All results below come from a machine-learned surrogate that estimates what the named method would give; none is a calculation or measurement. Some random noise has been added.

The ML-HSE06 number for the association energy (energy released on pairing, with all species neutral) of the 1NN complex of N at a site normally held by Si with Mg at a site normally held by Si in Si is 3.2 eV.
Property: relaxed separation work; system: Ir(111) bonded to PtCoO2(01-12) (delafossite structure) with a sheet density of 7.2e14 F atoms per cm² in between (remark: not checked against measurements); ML-r2SCAN value: 0.1 J/m².
In this work, the relaxed work of adhesion for the Y(0001)/β-YF3-type YF3(010) boundary decorated with 7.2 atoms/nm² of Mn (remark: this method failed a lab check: a work of adhesion's change between two substrates) at the ML-r2SCAN+rVV10 level is 0.46 J/m2.
With the ML-r2SCAN functional, the interfacial segregation energy for substitutional B on the Ge site at an interface site in the WSi2/Ge(001) stack (remark: an idealized interface) works out to -0.37 eV.
As for the first-neighbour pair formed by the Ag interstitial and the La_Ge substitutional defect in SiGe, the binding energy (energy released when two neutral defects form a neutral pair) with ML-HSE06 comes out at 2.48 eV.
ML-r2SCAN puts the interfacial segregation energy for a substitutional C atom sitting between the V3Pd (relaxed from COD 1523039) film and the SiGe(110) surface (remark: an idealized interface) at about -1.13 eV.
For a defect pair in SiGe (F-43m) with substitutional N on the Si site next to Hf on the Ge sublattice, we find the ML-HSE06 pair binding energy (energy of the isolated neutral defects minus that of the neutral pair) to be 2.7 eV.
Checked the ML-r2SCAN interfacial segregation energy (energy at the preferred interface site, taking the semiconductor interior as zero) for the C interstitial where NiGe meets Si(001) (remark: an idealized interface) and got -2.63 eV.
For a system consisting of the F interstitial immediately neighbouring the O-on-Si substitution in SiGe, ordered as zinc blende (the real alloy is random), the ML-HSE06 pairing energy (isolated neutral defects minus neutral pair, positive if bound) is 1.7 eV.
The ML-HSE06 incremental interstitial binding energy for an extra Pd atom between lattice sites trapped by the Se2V cluster in germanium (remark: all defects neutral) is 2.3 eV.
In this work, the relaxed separation energy per unit area for Ag(001) bonded to ζ-Fe2N-type V2C(110) with C at a dose of 1.1e15 cm^-2 in between (remark: this method has passed no lab check, and failed one on pairs that react) at the ML-r2SCAN+rVV10 level is 1.0 J/m2.
At the ML-HSE06 level, the binding energy (cost of moving the two defects far apart, all species neutral) for the nearest-neighbour configuration of one O atom in an interstitial position and H occupying one Si site in SiGe, ordered as zinc blende (the real alloy is random) is about 1.26 eV.
The best-site segregation energy (interface minus semiconductor interior) for the Zr6FeAl2/Si(001) interface with S substituting for Si (remark: an idealized interface), according to ML-r2SCAN, is -3.7 eV.
ML-HSE06 pair stabilization energy (energy saved by combining two neutral defects into a neutral complex) for a pair of adjacent defects in silicon comprising Ga on a host lattice site and one Ti atom in place of a host Si atom: about 0.3 eV.
